The following values are all machine-learning estimates of the named functional's results, rather than calculations or measurements. Some random noise has been added.

In the case of a single Zn atom replacing Si where V3Si meets SiGe(110) (remark: an idealized interface), the interfacial segregation energy from ML-estimated r2SCAN is -0.67 eV.
ML-estimated r2SCAN segregation energy for C on a host lattice site at the boundary between Ge(001) and a film of Ti5Ge3 (remark: an idealized interface): about -2.7 eV.
ML-estimated r2SCAN puts the segregation energy (final minus initial energy as the dopant leaves the semiconductor interior for the best interface site) for the C interstitial at the interface that SiGe3(001) forms with amorphous Hf0.7Ga0.3O1.85 (remark: an idealized interface; a learned potential made the glass) at -0.5 eV.
ML-estimated r2SCAN puts the segregation energy (dopant energy at the best interface site minus that inside the semiconductor) for Al substituting for Si where K meets Si(111) (remark: an idealized interface) at -0.2 eV.
Property: best-site segregation energy (interface minus semiconductor interior); system: the Ga_Ge substitutional defect placed at the TiSi2 (C54)-on-Ge(001) interface (remark: an idealized interface); ML-estimated r2SCAN value: about -0.22 eV.
